Estimated by a model fitted to DFT

| crystal | system | functional | result |
|---|---|---|---|
| hafnon, HfSiO4 | first-neighbour pair formed by the Cl_O substitutional defect and the O_Si substitutional defect | estimated HSE06 | complex binding energy with E_F at the conduction band's bottom 2.45 eV |
| silicon | interstitial C next to interstitial Si | ML-HSE06 | energy lowering upon pairing, C_i(0) + Si_i(0) → C_i–Si_i(0) 3.27 eV |